Predictions of a model fitted to DFT for known or invented materials (not calculations)

[ML-r²SCAN+rVV10 and r²SCAN] MgGa2F8 [I41/acd]: infrared intensity sum = 2827 km/mol
[ML-r²SCAN and HSE06] Cs3SiAgF10 [I4/mmm]: infrared intensity sum = 3191 km/mol